Machine-learning estimates, not calculations

At the ML-HSE06 level, interstitial Hf and one H atom in an interstitial position on neighbouring sites in monoclinic HfO2 (remark: shallow levels aren't counted) shows a location of ε(+3/+2) above the valence band edge of 3.48 eV.
According to ML-predicted HSE06, a single Y atom replacing Zn as a nearest neighbour of one H atom in an interstitial position in cubic ZnS (remark: shallow levels aren't counted) has a transition level above valence band (+2/0) of 1.56 eV.
According to estimated HSE06, Cd at a site normally held by Cu in the first coordination shell of the Na_Cu substitutional defect in Cu2O [Pn-3m] has a pair binding energy at total charge +1 of 0.23 eV.
According to ML-r2SCAN, Ag on interstitial sites in the 0 charge state in Sc2O3 (bixbyite) has a migration energy of 1.06 eV.
At the ML-HSE06 level, Se replacing a S atom next to a Sr_Mo substitution in molybdenite (MoS2) [P63/mmc] shows a binding energy associated with Se_S(0) + Sr_Mo(0) → Se_S–Sr_Mo(0) of 0.19 eV.
According to ML-HSE06, the nearest-neighbour pair of Ga on the Al sublattice and a single Mn interstitial in wurtzite AlN has a charge-neutral pair binding energy of 0.12 eV.
According to surrogate HSE06, the first-neighbour pair formed by N on the O sublattice and the Ca_Zr substitutional defect in HfZrO4 [Pc] (an ordered alloy) has an energy released by the reaction Ca_Zr(-2) + N_O(-1) → Ca_Zr–N_O(-3) of -0.63 eV.
According to ML-predicted HSE06, titanium substituting for carbon beside a sulfur atom occupying a carbon site in diamond has an energy lowering upon pairing, S_C(0) + Ti_C(0) → S_C–Ti_C(0) of 1.26 eV.
At the ML-predicted HSE06 level, the 1NN complex of a vacant O site with Cd at a site normally held by La in hexagonal La2O3 [P-3m1] (remark: shallow levels aren't counted) shows a -3/-4 thermodynamic level below the CBM of 0.08 eV.
According to surrogate HSE06, interstitial C next to interstitial Cl in diamond cubic Si (remark: shallow levels aren't counted) has a +1/0 thermodynamic level (from VBM) of 0.46 eV.
At the ML-estimated HSE06 level, a complex of Ti on the Al site and a Cr interstitial in α-Al2O3 shows a pair binding energy for a Fermi level at mid-gap of 0.68 eV.
According to ML-predicted HSE06, the P_O-Zn_Si complex in sinoite (Si2N2O) (remark: shallow levels aren't counted) has a ε(-1/-2) referenced to the valence band edge of 3.34 eV.